# Surrogate-model predictions for possibly hypothetical materials (not first-principles results)

compound & symmetry & method & remark & result \\
\hline
amorphous Sb34Se36Te30 & - & ML-r2SCAN with HSE06's shift & a learned potential made the glass; this method failed a lab check & predicted Tauc gap 0.92 eV \\
orthorhombic CaHfSc2O6 & Cmmm & ML-r²SCAN & - & static dielectric constant 24.1 \\